Learned estimates of DFT results for known or invented materials (not simulated directly):

According to ML-r2SCAN, AlPt5Sb (space group P4/mmm, tetragonal) has a transverse speed of sound of 2.16 km s⁻¹.
At the ML-r2SCAN level, Co2PdTi3 (space group P4/mmm, tetragonal) shows a transverse speed of sound of 2.99 km s⁻¹.
At the ML-r2SCAN level, Ba2GaAlS5 (space group Cmc21) shows a transverse speed of sound of 2.32 km s⁻¹.
According to ML-r2SCAN+rVV10, In4MnS8Zn (space group Cm, monoclinic) has a transverse speed of sound of 2.27 km s⁻¹.